Surrogate-model predictions

- Fm-3m Ir(111) on Pm-3m ScRh3(111): surrogate r²SCAN+rVV10 work of separation 5.3 J/m²